Machine-learning estimates, not calculations

Within ML-r2SCAN+rVV10, a hexagonal Ta$_{2}$AlC(0001)/hexagonal AlN(10$\bar{1}$0) junction (remark: this method failed a lab check: work of separation) is found to have an interfacial work of separation of 2.9 J m-2.
a cubic GaSb(100)/PbFCl-type NdOCl(001) junction was studied in ML-r2SCAN+rVV10, where its interfacial work of separation equals 0.2 J m-2.
Within ML-r2SCAN+rVV10, P6/mmm YCo5(10-10) on I41/amd TiO2(101) (remark: this method failed a lab check: work of separation) is found to have an interfacial work of separation of 2.2 J m-2.
a hexagonal Ti$_{2}$InN(0001)/rhombohedral Al$_{2}$O$_{3}$(0001) junction was studied in ML-r2SCAN+rVV10 (remark: this method failed a lab check: work of separation), where its interfacial work of separation equals 1.7 J m-2.
Within ML-r2SCAN+rVV10, an orthorhombic SrZnO$_{2}$(101)/tetragonal Ca$_{4}$Sb$_{2}$O(001) junction is found to have an interfacial work of separation of 1 J m-2.
Pm-3m LaSn3(100) on Fm-3m NaCl(100) was studied in ML-r2SCAN+rVV10 (remark: this method failed a lab check: work of separation), where its interfacial work of separation equals 0.4 J m-2.
Within ML-r2SCAN+rVV10, a tetragonal YSi$_{2}$(001)/tetragonal SrMoO$_{4}$(001) junction (remark: this method failed a lab check: work of separation) is found to have an interfacial work of separation of 0.5 J m-2.
Fm-3m Xe(110) on P-4m2 InGaSb2(001) [zincblende (100)] was studied in ML-r2SCAN+rVV10, where its interfacial work of separation equals 0.1 J m-2.
Within ML-r2SCAN+rVV10, a hexagonal NdGa$_{2}$(0001)/rhombohedral CdCl$_{2}$(0001) junction (remark: this method failed a lab check: work of separation) is found to have an interfacial work of separation of 1.1 J m-2.
Within ML-r2SCAN+rVV10, a rhombohedral B$_{6}$P(10$\bar{1}$1)/orthorhombic Ag$_{2}$SeO$_{4}$(011) junction is found to have an interfacial work of separation of 2.3 J m-2.
Within ML-r2SCAN+rVV10, Rh(111)/YVO$_{4}$(110) (remark: this method failed a lab check: a work of adhesion's change between two substrates) is found to have an interfacial work of separation of 1 J m-2.
Within ML-r2SCAN+rVV10, a tetragonal NbPd$_{3}$(101)/cubic MgPd(111) junction is found to have an interfacial work of separation of 3.7 J m-2.
a cubic TbHg(100)/tetragonal Zr$_{3}$GeO$_{8}$(001) junction was studied in ML-r2SCAN+rVV10 (remark: this method failed a lab check: work of separation), where its interfacial work of separation equals 3.4 J m-2.
a hexagonal NbSi$_{2}$(10$\bar{1}$0)/cubic KMgF$_{3}$(110) junction was studied in ML-r2SCAN+rVV10 (remark: this method failed a lab check: work of separation), where its interfacial work of separation equals 0.8 J m-2.
Fd-3m LaRu2(110) on Pm-3m HoTl(110) was studied in ML-r2SCAN+rVV10, where its interfacial work of separation equals 3.1 J m-2.
Within ML-r2SCAN+rVV10, a cubic PtAl(100)/hexagonal TaS$_{2}$(0001) junction is found to have an interfacial work of separation of 1.2 J m-2.
a cubic Pd$_{3}$Sn(111)/trigonal SiTe$_{2}$(0001) junction was studied in ML-r2SCAN+rVV10, where its interfacial work of separation equals 1.3 J m-2.
Within ML-r2SCAN+rVV10, a hexagonal Co(0001)/hexagonal PdTe(0001) junction is found to have an interfacial work of separation of 2.3 J m-2.
Within ML-r2SCAN+rVV10, a cubic LuMg(111)/hexagonal Nb$_{5}$N$_{6}$(0001) junction is found to have an interfacial work of separation of 4 J m-2.
a cubic Pd$_{16}$S$_{7}$(110)/cubic KCl(110) junction was studied in ML-r2SCAN+rVV10 (remark: this method failed a lab check: work of separation), where its interfacial work of separation equals 0.7 J m-2.
Within ML-r2SCAN+rVV10, P21/c As2S3(010) on P63/mmc SrAgP(0001) is found to have an interfacial work of separation of 0.9 J m-2.
I4/m Ti5Te4(110) on P42/mnm MgF2(100) was studied in ML-r2SCAN+rVV10 (remark: this method failed a lab check: work of separation), where its interfacial work of separation equals 0.3 J m-2.
a CrB-type NiB(110)/TiSi$_{2}$(111) [Fddd] junction was studied in ML-r2SCAN+rVV10, where its interfacial work of separation equals 3.5 J m-2.
Within ML-r2SCAN+rVV10, a cubic HfN(100)/cubic AgBr(100) junction (remark: this method failed a lab check: work of separation) is found to have an interfacial work of separation of 1.3 J m-2.
a C49 ZrSi$_{2}$(010)/C15 HfMo$_{2}$(100) junction was studied in ML-r2SCAN+rVV10, where its interfacial work of separation equals 5.3 J m-2.
In(101)/YTaO$_{4}$($\bar{1}$11) was studied in ML-r2SCAN+rVV10 (remark: this method failed a lab check: a work of adhesion's change between two substrates), where its interfacial work of separation equals 0.5 J m-2.
Within ML-r2SCAN+rVV10, Sn(100) on NbSi2(0001) (C40 structure) (remark: this method has passed no lab check, and failed one on pairs that react) is found to have an interfacial work of separation of 1.9 J m-2.
Pm-3n W(110) on Fm-3m LaH2(110) was studied in ML-r2SCAN+rVV10, where its interfacial work of separation equals 2.2 J m-2.
Within ML-r2SCAN+rVV10, a tetragonal InPS$_{4}$(100)/rhombohedral KNdTe$_{2}$(10$\bar{1}$1) junction is found to have an interfacial work of separation of 0.5 J m-2.
Within ML-r2SCAN+rVV10, an orthorhombic Cu$_{3}$Sn(001)/tetragonal CdGeAs$_{2}$(110) junction (remark: this method failed a lab check: work of separation) is found to have an interfacial work of separation of 1.3 J m-2.
Within ML-r2SCAN+rVV10, Pm-3m HfRu(110) on Pm-3m TmMg(110) is found to have an interfacial work of separation of 3.3 J m-2.
a rhombohedral Y$_{2}$C(10$\bar{1}$4)/orthorhombic Ta$_{5}$B$_{6}$(010) junction was studied in ML-r2SCAN+rVV10, where its interfacial work of separation equals 3.3 J m-2.